# Output of a DFT surrogate for known or invented materials (not calculations)

[ML-DFT (r2SCAN)] Ca6 O12 Se1 Zn4 in Pc, at 300 kelvin: frequency below which phonons contribute 90% of κ_L = 204 cm^-1
[ML-DFT (r2SCAN)] O4 Ta1 Y1 in Pbcn, at 300 kelvin: frequency below which phonons contribute 90% of κ_L = 232 cm^-1
[ML-r2SCAN+rVV10] Ca1 La1 P1 S1 in R3m, at 300 kelvin: frequency below which phonons contribute 90% of κ_L = 142 cm^-1
[ML-r2SCAN+U] Ac1 La1 Mg1 O6 Zr1 in P-1, at 300 kelvin: frequency below which phonons contribute 90% of κ_L = 203 cm^-1
[ML-DFT (r2SCAN)] O5 Ru1 Sr3 in Pnma, at 300 kelvin: frequency below which phonons contribute 90% of κ_L = 171 cm^-1
[ML-DFT (r2SCAN)] Mn1 O1 Se6 Y4 in P63mc, at 300 kelvin: frequency below which phonons contribute 90% of κ_L = 186 cm^-1
[ML-r2SCAN+U] F8 Ge2 Ti1 in C2/c, at 300 kelvin: frequency below which phonons contribute 90% of κ_L = 337 cm^-1
[ML-r2SCAN+rVV10] LiLuTe2 in R-3m, at 300 K: frequency below which phonons contribute 90% of κ_L = 95 cm^-1
[ML-DFT (r2SCAN)] Cd2 Ge2 O10 Sn1 Ti1 in P-1, at 300 kelvin: frequency below which phonons contribute 90% of κ_L = 299 cm^-1
[ML-DFT (r2SCAN)] S2ZnO4 in I41/a, at 300 K: frequency below which phonons contribute 90% of κ_L = 136 cm^-1
[ML-DFT (r2SCAN)] F4 Hf1 in P-1, at 300 kelvin: frequency below which phonons contribute 90% of κ_L = 202 cm^-1
[ML-r2SCAN+U] Cu13Ni3Ag6Ru3O19 in P-1, at 300 K: frequency below which phonons contribute 90% of κ_L = 209 cm^-1
[ML-r2SCAN+U] Ca2 O6 Pd1 Ti1 in R3, at 300 kelvin: frequency below which phonons contribute 90% of κ_L = 222 cm^-1
[ML-r2SCAN+rVV10] AlIn2Ga3As2N4 in R-3, at 300 K: frequency below which phonons contribute 90% of κ_L = 140 cm^-1
[ML-DFT (r2SCAN)] Ag1 C1 Ce3 S7 in P63, at 300 kelvin: frequency below which phonons contribute 90% of κ_L = 86 cm^-1
[ML-DFT (r2SCAN)] Ca1 N1 Nb1 O2 in Pmc21, at 300 kelvin: frequency below which phonons contribute 90% of κ_L = 351 cm^-1
[ML-r2SCAN+rVV10] ordered Zn0.5Mg0.5Te in Pnma, at 300 kelvin: frequency below which phonons contribute 90% of κ_L = 71.8 cm^-1
[ML-DFT (r2SCAN)] Au6 Fe2 S8 Sn1 in C2/c, at 300 kelvin: frequency below which phonons contribute 90% of κ_L = 79 cm^-1
[ML-DFT (r2SCAN)] O12 Se1 Y6 Zn4 in I-43m, at 300 kelvin: frequency below which phonons contribute 90% of κ_L = 153 cm^-1
[ML-DFT (r2SCAN)] Co1 Na1 S2 in R-3m, at 300 kelvin: frequency below which phonons contribute 90% of κ_L = 225 cm^-1
[ML-DFT (r2SCAN)] Ga2 O5 Si1 in Pnnm, at 300 kelvin: frequency below which phonons contribute 90% of κ_L = 224 cm^-1
[ML-r2SCAN+U] Ag1 Cd1 F6 Ni1 in C2/c, at 300 kelvin: frequency below which phonons contribute 90% of κ_L = 143 cm^-1
[ML-DFT (r2SCAN)] Ga2 Mg1 S1 Se3 in P1, at 300 kelvin: frequency below which phonons contribute 90% of κ_L = 79 cm^-1
[ML-r2SCAN+U] RaTiO3 in R-3, at 300 K: frequency below which phonons contribute 90% of κ_L = 326 cm^-1